Within ML-r2SCAN, La2PtAgSn2 [Imm2, orthorhombic] is found to have an absorption of a small sphere in water (700 to 1350 nm) of 5.89 μm²/μm³.
Within ML-r2SCAN, Ba2RhTl2 [C2/m, monoclinic] is found to have an absorption of a small sphere in water (700 to 1350 nm) of 6.88 μm²/μm³.